Surrogate-model predictions for materials that may not exist (not simulated directly).

According to ML-r2SCAN+rVV10, RbSc3Bi6Te14 in Cmce (remark: without LO-TO splitting) has a highest zone-center phonon of 221 cm⁻¹.

At the ML-r²SCAN level, rhombohedral MgGa₂RuF₁₁ (magnesium gallium ruthenium fluoride) in R3̄, No. 148 (remark: without LO-TO splitting) shows a highest zone-center phonon of 640 cm⁻¹.